Estimated by a model fitted to DFT

According to ML-predicted r2SCAN+rVV10, KPrS₂(101̄4) (R3̄m) on NaInS₂(101̄4) (R3̄m) has a work of separation W_sep of 0.5 J m⁻².
At the ML-predicted r2SCAN+rVV10 level, LiPd(0001) (P6̄m2) on RbAlF₄(100) (P4/mbm) (remark: this method failed a lab check: work of separation) shows a work of separation W_sep of 0.7 J m⁻².
At the ML-predicted r2SCAN+rVV10 level, Nb₄AlC₃(0001) (P6₃/mmc) on K₃Bi(101̄0) (P6₃/mmc) (remark: this method failed a lab check: work of separation) shows a work of separation W_sep of 0.9 J m⁻².
At the ML-predicted r2SCAN+rVV10 level, Ta₂Si(112) (I4/mcm) on TiSi₂(010) (Fddd) shows a work of separation W_sep of 4.6 J m⁻².
At the ML-predicted r2SCAN+rVV10 level, SrH₂(100) (Pnma) on ZrSe₃(001) (P2₁/m) shows a work of separation W_sep of 0.5 J m⁻².
According to ML-predicted r2SCAN+rVV10, I41md NbAs(101) on Cmcm ZrTe5(010) has a work of separation W_sep of 0.7 J m⁻².
At the ML-predicted r2SCAN+rVV10 level, Hf₅Al₃N(0001) (P6₃/mcm) on ZrTe₅(010) (Cmcm) shows a work of separation W_sep of 1.7 J m⁻².
According to ML-predicted r2SCAN+rVV10, Ru-terminated RuSi(111) with a CuZn(110) overlayer (remark: this method has passed no lab check, and failed one on pairs that react) has a work of separation W_sep of 3 J m⁻².